Estimates, from a fitted model

At ambient conditions the ML-estimated band gap of Cs3Ho1.6In0.4Br9 is 5.1 eV.
At ambient conditions the ML-estimated band gap of K4Ca6BeZn3As8 is 1.2 eV.
At ambient conditions the ML-estimated band gap of GaSi3N5 is 4.8 eV.
At ambient conditions the ML-estimated band gap of Sc0.45Be2.55N2 (Ia-3, cubic) is 3.2 eV.